Source of all values: a machine-learned model estimating the named method's output, not calculations or measurements. Some random noise has been added.

According to ML-DFT-HSE06, the stepwise interstitial binding energy for a cluster of one Bi substituted next to a vacancy in diamond cubic elemental silicon with chlorine at an interstitial site attached (remark: all defects neutral) equals 3.0 eV.
The short answer is that the ML-DFT-HSE06 interstitial binding energy (relative to the existing neutral cluster and a distant neutral interstitial, positive if bound) for an extra cobalt atom between lattice sites bound to the vacancy-centred Ga4V cluster in diamond cubic Si is about 1.87 eV.
For the pair binding energy for neutral defects (isolated defects minus complex) for interstitial Pd paired with a substitutional In atom in silicon (Si), the ML-DFT-HSE06 value is 1.3 eV.
For substitutional Ta complexed with substitutional Ga in Ge (germanium), we find the ML-DFT-HSE06 binding energy (positive if they attract) (between neutral defects) to be about 0.3 eV.
ML-DFT-HSE06 | a pair made of the vacancy and Ru in an interstitial position (V$_{\mathrm{Ge}}$–Ru$_{\mathrm{i}}$) in Ge | E$_b$ for neutral pair from neutral constituents (positive = bound) | 3.66 eV
Next is In on Ge's site next to Mn on Ge's site in zinc-blende SiGe (F-43m, an ordered alloy), where ML-DFT-HSE06 puts the complex binding energy for neutral defects (energy cost of separating the pair) at about 0.7 eV.
With exchange and correlation described by ML-DFT-HSE06, the binding energy (positive if they attract) (between neutral defects) for Be on Si's site next to Fe on Si's site in diamond cubic Si (Fd-3m) is 0.6 eV.
